Machine-learning estimates, not calculations

Crystal & Method & Remark & Result \\
\hline
Cu(111) coating on AlN(10$\bar{1}$0) (wurtzite structure) & ML-r²SCAN+rVV10 & this method failed its lab check & interfacial cleavage energy 2.09 J m-2 \\
I4/mcm Zr2Ni(110) on Fm-3m TaC(100) & ML-r²SCAN+rVV10 & - & work of separation (WoS) 3.11 J m-2 \\
Sr(10$\bar{1}$0)/LiTl(100) stack & ML-r²SCAN+rVV10 & - & work of separation (WoS) 1.29 J m-2 \\
P63/mmc Hf(10-10) on R-3m AgInO2(01-12) & ML-r²SCAN+rVV10 & this method failed a lab check: work of separation & work of separation (WoS) 3.4 J m-2 \\
TbZn(100)/Th(111) stack & ML-r²SCAN+rVV10 & - & work of separation (WoS) 2.49 J m-2 \\
ZrN(100)/LiZnN(100) stack & ML-r²SCAN+rVV10 & this method failed a lab check: work of separation & work of separation (WoS) 1.54 J m-2 \\
Mo(110)/Nb$_3$B$_2$(110) stack & ML-r²SCAN+rVV10 & - & work of separation (WoS) 6.66 J m-2 \\
Im-3m Cr(100) on Cmcm Fe3Al2Si4(010) & ML-r²SCAN+rVV10 & - & work of separation (WoS) 3.39 J m-2 \\
RbYS$_2$(10$\bar{1}$1)/Li$_2$Te(111) stack & ML-r²SCAN+rVV10 & - & work of separation (WoS) 0.43 J m-2 \\
SrCN$_2$(01$\bar{1}$2)/RbF(100) stack & ML-r²SCAN+rVV10 & - & work of separation (WoS) 0.47 J m-2 \\
Ru(0001) coating on OsB$_2$(110) (ruthenium diboride structure) & ML-r²SCAN+rVV10 & this method has passed no lab check, and failed one on pairs that react & interfacial cleavage energy 4.7 J m-2 \\
ZnGeP$_2$(100)/MgS(100) stack & ML-r²SCAN+rVV10 & - & work of separation (WoS) 0.44 J m-2 \\